| compound | symmetry | theory | solar energy absorption of an opaque layer [%] |
|---|---|---|---|
| tetragonal Pt₂Zr₃Rh | I4̄m2 | ML-r2SCAN | 40.9 |
| hexagonal Ti₅KSb₃ | P6₃/mcm | ML-r2SCAN | 47.9 |
| orthorhombic Pd₂GaRh | Pmmn | ML-r2SCAN | 35.9 |
| trigonal ScZr₃C₂Te₂ | P3m1 | ML-r2SCAN | 53.2 |
| hexagonal SmRhAg | P6̄2m | ML-r2SCAN | 41.4 |
| orthorhombic O₁₃Mn₃ | Amm2 | ML-r2SCAN | 77.8 |
| Mg8Co2As | Immm | ML-r2SCAN | 41.2 |
| rhombohedral PdBi₄ | R3̄m | ML-r²SCAN+rVV10 | 27.9 |
| orthorhombic Mn₃Pt₄Zn | Pmmm | ML-r2SCAN | 39.9 |
| tetragonal Hf₄Sc₂MnAl₇ | P4/mmm | ML-r2SCAN | 42.8 |
| trigonal Sn₃ScAl₄ | P3m1 | ML-r2SCAN | 29.1 |
| orthorhombic Mg₆Al₃Cu₂Sn₃Pt₁₈ | Amm2 | ML-r2SCAN | 36.4 |
| CaAu8In2 | C2/m | ML-r2SCAN | 25.3 |
| tetragonal Ba₂CuGa₃Sn₄ | P4̄m2 | ML-r2SCAN | 39.1 |
| YbPtZn | Pnma | ML-r2SCAN | 37.6 |
| rhombohedral Rh₂Pd₆CuP | R3̄m | ML-r2SCAN | 32.8 |